{"formula": "Zn3AsAt3", "sg": "Pm", "case": "temperature: 300", "xc": "ML-r²SCAN+rVV10", "κL (avg., isotopically pure, 300 K, r2SCAN-BTE) [W/mK]": 1.14}
{"formula": "CuF6In", "sg": "R-3, No. 148", "case": "temp. 300 K", "xc": "ML-r2SCAN", "monoisotopic lattice thermal conductivity [W/mK]": 8.0}
{"formula": "GaO7SbY2", "sg": "Imma, No. 74", "case": "temperature: 300", "xc": "ML-r2SCAN", "κL (avg., isotopically pure, 300 K, r2SCAN-BTE) [W/mK]": 3.22}
{"formula": "Al8Ga3In21N32", "sg": "P2_1, No. 4", "case": "temperature: 300", "xc": "ML-r2SCAN", "κL (avg., isotopically pure, 300 K, r2SCAN-BTE) [W/mK]": 38}
{"formula": "GaS5Sr2Ti", "sg": "Cmc2_1, No. 36", "case": "temp. 300 K", "xc": "ML-r²SCAN+rVV10", "monoisotopic lattice thermal conductivity [W/mK]": 2.65}
{"formula": "AgO2SeSrY", "sg": "P1, No. 1", "case": "temp. 300 K", "xc": "ML-r²SCAN+rVV10", "monoisotopic lattice thermal conductivity [W/mK]": 1.60}
{"formula": "YAlGa2S6", "sg": "C2/c", "case": "at 300 K", "xc": "ML-r²SCAN+rVV10", "monoisotopic lattice thermal conductivity [W/mK]": 2.61}
{"formula": "Ba2MgSeO6", "sg": "Fm-3m", "case": "at 300 K", "xc": "ML-r2SCAN", "monoisotopic lattice thermal conductivity [W/mK]": 8.9}
{"formula": "Al2Ca2MnO13Si3", "sg": "P2_1/m, No. 11", "case": "temp. 300 K", "xc": "ML-r²SCAN+U", "monoisotopic lattice thermal conductivity [W/mK]": 5.0}
{"formula": "BaLaCuSeS2", "sg": "Cmcm", "xc": "ML-r²SCAN+rVV10", "κL (avg., isotopically pure, 300 K, r2SCAN-BTE) [W/mK]": 2.02}
{"formula": "NaGeS2", "sg": "P63/m", "xc": "ML-r2SCAN", "κL (avg., isotopically pure, 300 K, r2SCAN-BTE) [W/mK]": 1.02}
{"formula": "MoO7SrW", "sg": "P2_1/c, No. 14", "case": "temperature: 300", "xc": "ML-r2SCAN", "κL (avg., isotopically pure, 300 K, r2SCAN-BTE) [W/mK]": 0.76}
{"formula": "Cu6ITe7ThTi", "sg": "R3m, No. 160", "case": "temperature: 300", "xc": "ML-r2SCAN", "κL (avg., isotopically pure, 300 K, r2SCAN-BTE) [W/mK]": 1.14}
{"formula": "Al31As31CdPo", "sg": "R3m, No. 160", "case": "temperature: 300", "xc": "ML-r2SCAN", "κL (avg., isotopically pure, 300 K, r2SCAN-BTE) [W/mK]": 27.4}
{"formula": "Ge3S4Sr", "sg": "Pm, No. 6", "case": "temp. 300 K", "xc": "ML-r2SCAN", "monoisotopic lattice thermal conductivity [W/mK]": 1.83}
{"formula": "C13H17NO4", "sg": "P-1, No. 2", "case": "temperature: 300", "xc": "ML-r2SCAN", "κL (avg., isotopically pure, 300 K, r2SCAN-BTE) [W/mK]": 1.44}
{"formula": "NiO5PTa", "sg": "C2/c, No. 15", "case": "temp. 300 K", "xc": "ML-r²SCAN+U", "monoisotopic lattice thermal conductivity [W/mK]": 4.5}
{"formula": "InMgS4Sc", "sg": "P2/c, No. 13", "case": "temp. 300 K", "xc": "ML-r²SCAN+rVV10", "monoisotopic lattice thermal conductivity [W/mK]": 4.1}
{"formula": "CoMnO2", "sg": "I-42d, No. 122", "case": "temp. 300 K", "xc": "ML-r²SCAN+U", "monoisotopic lattice thermal conductivity [W/mK]": 20.4}
{"formula": "Fe7GaO12", "sg": "R-3, No. 148", "case": "temp. 300 K", "xc": "ML-r2SCAN", "monoisotopic lattice thermal conductivity [W/mK]": 9.4}
{"formula": "SrAl2Co2O7", "sg": "P-3", "xc": "ML-r2SCAN", "κL (avg., isotopically pure, 300 K, r2SCAN-BTE) [W/mK]": 5.4}
{"formula": "BiCsPb", "sg": "C222_1, No. 20", "case": "temperature: 300", "xc": "ML-r²SCAN+rVV10", "κL (avg., isotopically pure, 300 K, r2SCAN-BTE) [W/mK]": 0.252}
{"formula": "Mg2O7Sr4", "sg": "P2_1/c, No. 14", "case": "temp. 300 K", "xc": "ML-r2SCAN", "monoisotopic lattice thermal conductivity [W/mK]": 2.39}
{"formula": "CdF6MgZn", "sg": "P4_2nm, No. 102", "case": "temp. 300 K", "xc": "ML-r2SCAN", "monoisotopic lattice thermal conductivity [W/mK]": 4.3}